Estimated by a model fitted to DFT

## hexagonal titanium (0001) on an orthorhombic copper monotelluride (001) substrate
ML-predicted r²SCAN+rVV10 results
interface separation energy: 2.1 J m-2

## P21/m Ir4Si5(001) on Pm-3m Ni3Ge(100)
ML-predicted r²SCAN+rVV10 results
interface separation energy: 4.94 J m-2

## aluminum (001)/4H-type silicon carbide (11$\bar{2}$0)
ML-predicted r²SCAN+rVV10 results
remark: this method failed its lab check
work of interfacial separation per unit area: 2.59 J m-2

## orthorhombic dimolybdenum carbide (101) on a D03 triiron silicide (111) substrate
ML-predicted r²SCAN+rVV10 results
interface separation energy: 4.85 J m-2

## cubic lanthanum hafnate (110) on a cubic ScPdSb (110) substrate
ML-predicted r²SCAN+rVV10 results
interface separation energy: 1.01 J m-2

## hexagonal Zr$_{3}$Al$_{3}$C$_{5}$ (0001) on a fcc lead (110) substrate
ML-predicted r²SCAN+rVV10 results
interface separation energy: 1.5 J m-2

## tetragonal zirconium silicon sulfide (001) on a cubic tantalum nitride (100) substrate
ML-predicted r²SCAN+rVV10 results
interface separation energy: 1.33 J m-2

## cubic TbHg (110) on a tetragonal Cs$_{2}$HgO$_{2}$ (110) substrate
ML-predicted r²SCAN+rVV10 results
remark: this method failed a lab check: work of separation
interface separation energy: 1.55 J m-2

## Pm-3m LuPd(110) on Pm-3m FeNi3(100)
ML-predicted r²SCAN+rVV10 results
interface separation energy: 3.76 J m-2

## Fm-3m Ir(100) on P-4m2 CdZnTe2(001) [zincblende (100)]
ML-predicted r²SCAN+rVV10 results
remark: this method failed a lab check: work of separation
interface separation energy: 2.43 J m-2

## cubic Co$_{2}$MnGa (110) on a tetragonal bismuth oxyselenide (103) substrate
ML-predicted r²SCAN+rVV10 results
remark: this method failed a lab check: work of separation
interface separation energy: 1.49 J m-2

## Fm-3m Co2FeAl(100) on I41md NbAs(001)
ML-predicted r²SCAN+rVV10 results
interface separation energy: 4.49 J m-2

## tetragonal iron platinum (100) on an anti-ThCr2Si2-type Gd$_{2}$BiO$_{2}$ (101) substrate
ML-predicted r²SCAN+rVV10 results
interface separation energy: 2.64 J m-2

## tetragonal dihafnium silicide (001) on a tetragonal barium orthostannate (001) substrate
ML-predicted r²SCAN+rVV10 results
remark: this method failed a lab check: work of separation
interface separation energy: 1.42 J m-2

## lead (001)/brookite-type titanium dioxide (001)
ML-predicted r²SCAN+rVV10 results
remark: this method failed a lab check: a work of adhesion's change between two substrates
work of interfacial separation per unit area: 0.44 J m-2

## P4/nmm ZrSiS(001) on Fd-3m LaRu2(110)
ML-predicted r²SCAN+rVV10 results
interface separation energy: 1.99 J m-2

## β′-TaRu (111) on a hexagonal carbon (0001) substrate
ML-predicted r²SCAN+rVV10 results
interface separation energy: 1.32 J m-2

## triclinic Nb$_{2}$Se$_{9}$ (001) on a tetragonal InGaAs$_{2}$ (001) [zincblende (100)] substrate
ML-predicted r²SCAN+rVV10 results
interface separation energy: 0.54 J m-2

## fcc silver (111) on a brownmillerite barium indate (100) substrate
ML-predicted r²SCAN+rVV10 results
remark: this method failed a lab check: work of separation
interface separation energy: 1.11 J m-2

## titanium disilicide (111) (Fddd) on a fcc gold (100) substrate
ML-predicted r²SCAN+rVV10 results
interface separation energy: 2.4 J m-2

## fcc aluminum (110) on a hexagonal YGa$_{2}$ (0001) substrate
ML-predicted r²SCAN+rVV10 results
interface separation energy: 2.16 J m-2

## cubic iridium (100) on a hexagonal tantalum diboride (0001) substrate
ML-predicted r²SCAN+rVV10 results
interface separation energy: 7.17 J m-2

## L12 HfIr$_{3}$ (100) on a tetragonal titanium trialuminide (112) substrate
ML-predicted r²SCAN+rVV10 results
interface separation energy: 5.35 J m-2

## tetragonal titanium aluminide (001) on a bcc sodium (110) substrate
ML-predicted r²SCAN+rVV10 results
interface separation energy: 1.19 J m-2